Output of a DFT surrogate for materials that may not exist (not calculations):

## amorphous La74Hf22Zr4 oxide
ML-DFT (r2SCAN) results
remark: a learned potential made the glass
static dielectric constant: 25.0

## melt-quenched amorphous B0.49Al0.25Mg0.14Sc0.12O1.43
ML-DFT (r2SCAN) results
remark: a learned potential made the glass
static dielectric constant: 7.14

## amorphous Co63Hf17Y16Ge4 oxide
ML-DFT (r2SCAN) results
remark: a learned potential made the glass
static dielectric constant: 15.9

## melt-quenched amorphous Se0.75Sb0.1Te0.08Ge0.07
ML-DFT (r2SCAN) results
remark: a learned potential made the glass
static dielectric constant: 13.8

## amorphous Ta49Sc43Hf8 oxide
ML-DFT (r2SCAN) results
remark: a learned potential made the glass
static dielectric constant: 19.9

## melt-quenched amorphous Si0.67B0.22Al0.07Na0.04O1.8
ML-DFT (r2SCAN) results
remark: a learned potential made the glass
static dielectric constant: 4.07

## melt-quenched amorphous TeSiOx (Te:Si = 73:27)
ML-DFT (r2SCAN) results
remark: a learned potential made the glass
static dielectric constant: 15.6

## melt-quenched amorphous Si0.5La0.36Ti0.1Ca0.04O1.78
ML-DFT (r2SCAN) results
remark: a learned potential made the glass
static dielectric constant: 12.8

## amorphous Si59Ti23Al18 oxide
ML-DFT (r2SCAN) results
remark: a learned potential made the glass
static dielectric constant: 6.20

## amorphous C oxide
ML-DFT (r2SCAN) results
remark: a learned potential made the glass
static dielectric constant: 4.75

## melt-quenched amorphous Zr0.7Y0.3O1.85
ML-DFT (r2SCAN) results
remark: a learned potential made the glass
static dielectric constant: 22.5

## amorphous Mo oxide
ML-DFT (r2SCAN) results
remark: a learned potential made the glass
static dielectric constant: 13.8